{"formula": "β-Al1.5In0.5O3/β-Al0.5In0.25Ga1.25O3 heterojunction on a (010) β-Al0.75Ga1.25O3 substrate", "xc": "an ML model of a dielectric-dependent hybrid with spin–orbit coupling", "remark": "this method failed a lab check", "electron barrier from β-Al1.5In0.5O3 into β-Al0.5In0.25Ga1.25O3 [eV]": -0.56}